Surrogate-model predictions

Fm-3m PaN(111) on Pm-3m YbHg(111)
functional: surrogate r2SCAN+rVV10
ideal work of separation (W_sep): 2.22 J/m²

Pm-3m PbTiO3(100) on I4/mmm BaO2(001)
functional: surrogate r2SCAN+rVV10
ideal work of separation (W_sep): 1.4 J/m²

WSe2(0001) (P6_3/mmc) deposited on ThO2(111) (Fm-3m)
functional: surrogate r2SCAN+rVV10
ideal work of separation (W_sep): 0.41 J/m²

Sb2Te(0001) (P-3m1) deposited on AlNbO4(20-1) (C2/m)
functional: surrogate r2SCAN+rVV10
remark: this method failed a lab check: work of separation
ideal work of separation (W_sep): 0.24 J/m²

Ru(10-10) (P6_3/mmc) deposited on Pt2Si(112) (I4/mmm)
functional: surrogate r2SCAN+rVV10
ideal work of separation (W_sep): 4.8 J/m²

HoHg(111) (Pm-3m) deposited on SrCl2(111) (Fm-3m)
functional: surrogate r2SCAN+rVV10
remark: this method failed a lab check: work of separation
ideal work of separation (W_sep): 0.74 J/m²

AlInAs2(001) (P-4m2) [zincblende (100)] deposited on K3OI(100) (Pm-3m)
functional: surrogate r2SCAN+rVV10
ideal work of separation (W_sep): 1.19 J/m²

RuO2(100) (P4_2/mnm) deposited on CoSb3(110) (Im-3)
functional: surrogate r2SCAN+rVV10
remark: this method failed a lab check: work of separation
ideal work of separation (W_sep): 1.88 J/m²